Surrogate-model predictions

ML-estimated HSE06 hybrid DFT run on zinc-blende ZnS (F-43m), pair made of a vacant zinc site and nickel in an interstitial position (Va_Zn–Ni_i) finished: binding energy Eb (positive means attraction) for (Va_Zn-Ni_i)[0] from Va_Zn[1-] + Ni_i[1+] = 2.49 eV
ML-predicted HSE06 hybrid DFT run on 4H-SiC (P63mc), I on Si's site next to Ti on Si's site finished: binding energy Eb (positive means attraction) for (I_Si-Ti_Si)[1+] from I_Si[1+] + Ti_Si[0] = 0.31 eV
ML-estimated HSE06 hybrid DFT run on zinc-blende SiGe, pair made of phosphorus replacing germanium and carbon in an interstitial position (P_Ge–C_i), an ordered alloy (remark: shallow levels aren't counted) finished: (1+/0) thermodynamic transition level above the valence band edge = 0.44 eV
estimated HSE06 hybrid DFT run on orthorhombic HfO2 (Pca21), pair made of tantalum replacing hafnium and vanadium in an interstitial position (remark: shallow levels aren't counted) finished: (6-/7-) thermodynamic transition level above the valence band edge = 6.05 eV
surrogate HSE06 hybrid DFT run on hexagonal La2O3, pair made of a lanthanum antisite on the oxygen site and a vacant oxygen site (LaO–VO) finished: binding energy Eb (positive means attraction) for (La_O-Va_O)[8+] from La_O[6+] + Va_O[2+] = -0.67 eV
ML-predicted HSE06 hybrid DFT run on wurtzite ZnO (P63mc), pair made of copper replacing zinc and niobium replacing zinc (CuZn–NbZn) finished: binding energy Eb (positive means attraction) for (Cu_Zn-Nb_Zn)[3+] from Cu_Zn[0] + Nb_Zn[3+] = 0.16 eV
ML-HSE06 hybrid DFT run on wurtzite AlN (P63mc), pair made of cadmium replacing aluminum and a vacant aluminum site (CdAl–VAl) finished: binding energy Eb (positive means attraction) for (Cd_Al-Va_Al)[0] from Cd_Al[1-] + Va_Al[1+] = 0.73 eV
ML-predicted HSE06 hybrid DFT run on bulk 2H-MoS2, interstitial tungsten diffusion, q=+2 finished: migration barrier = 1.35 eV
surrogate HSE06 hybrid DFT run on wurtzite GaN, pair made of oxygen replacing nitrogen and titanium replacing gallium (ON–TiGa) finished: binding energy Eb (positive means attraction) for (O_N-Ti_Ga)[1+] from O_N[1+] + Ti_Ga[0] = 0.24 eV
surrogate HSE06 hybrid DFT run on diamond-cubic Ge, pair made of beryllium on a lattice site and zinc on a lattice site (BeGe–ZnGe) finished: binding energy Eb (positive means attraction) for Fermi level at the conduction band minimum = -1.45 eV
ML-estimated r2SCAN meta-GGA run on zinc-blende CdTe, interstitial gold diffusion, q=+3 finished: migration barrier = 0.84 eV
estimated HSE06 hybrid DFT run on α-Al2O3 (R-3c), Si on O's site next to Y on Al's site finished: binding energy Eb (positive means attraction) for (Si_O-Y_Al)[1+] from Si_O[1+] + Y_Al[0] = 0.8 eV
surrogate HSE06 hybrid DFT run on quartz (SiO2) (P3221), pair made of nitrogen in an interstitial position and an oxygen self-interstitial (N_i–O_i) finished: binding energy Eb (positive means attraction) for neutral defects = 2.68 eV
surrogate HSE06 hybrid DFT run on monoclinic ZnGaInO4 (P2/m), pair made of strontium replacing zinc and yttrium replacing indium (SrZn–YIn), an ordered alloy (remark: shallow levels aren't counted) finished: (2+/1+) thermodynamic transition level above the valence band edge = 0.04 eV
estimated HSE06 hybrid DFT run on zinc-blende ZnSe, Va_Zn-mediated Fe_Zn diffusion, q=+1 finished: migration barrier = 1.68 eV
ML-predicted r2SCAN meta-GGA run on rock-salt MgO, Va_Mg-mediated C_Mg diffusion, q=-2 finished: migration barrier = 2.46 eV